{"compound": "AlCu4", "space_group": "Ccce", "method": "ML-DFT-r2SCAN", "CIELAB lightness L*": 84.7}
{"compound": "BaPd8Rh4", "space_group": "I4/mmm", "method": "ML-DFT-r2SCAN", "CIELAB lightness L*": 82.8}
{"compound": "Fe4CoPd4", "space_group": "I4/mmm", "method": "ML-DFT-r2SCAN", "CIELAB lightness L*": 82.4}
{"compound": "Pr7Ta7CrGe9", "space_group": "P4/nmm", "method": "ML-DFT-r2SCAN", "CIELAB lightness L*": 74.4}
{"compound": "Mo2CuIn5", "space_group": "Immm", "method": "ML-DFT-r2SCAN", "CIELAB lightness L*": 74.8}
{"compound": "La2ScZn2SnPt2", "space_group": "P-62m", "method": "ML-DFT-r2SCAN", "CIELAB lightness L*": 76.5}
{"compound": "SrIrAlFe2", "space_group": "I-4m2", "method": "ML-DFT-r2SCAN", "CIELAB lightness L*": 76.4}
{"compound": "Gd2MnTlSn3Ru2", "space_group": "P1", "method": "ML-DFT-r2SCAN", "CIELAB lightness L*": 75.2}
{"compound": "Zr3Cu3O", "space_group": "P63/m", "method": "ML-DFT-r2SCAN", "CIELAB lightness L*": 77.5}
{"compound": "Ca2CuSb3Ge4", "space_group": "P-4m2", "method": "ML-DFT-r2SCAN", "CIELAB lightness L*": 79.0}
{"compound": "CaZnGaNi2Au4", "space_group": "P4mm", "method": "ML-DFT-r2SCAN", "CIELAB lightness L*": 82.5}
{"compound": "Sn2W", "space_group": "Fmmm", "method": "ML-DFT-r2SCAN", "CIELAB lightness L*": 79.2}